Estimates, from a fitted model

compound | ML-estimated atomic volume Ω [Å³/atom]
F12 O8 Pt1 S4 14.10
monoclinic K3 Se3 Sn1 (P21/c) 33.4
Li4Cu0.4Ni0.6TeO6 9.28
Sr2SmPW2O12 (I41/a) 13.45
H1 O7 Rb1 Si3 13.37
Ga2 K2 W7 19.16
H8 Mn2 Pr1 8.78
monoclinic Al1 Ba1 O3 (P21/c) 15.11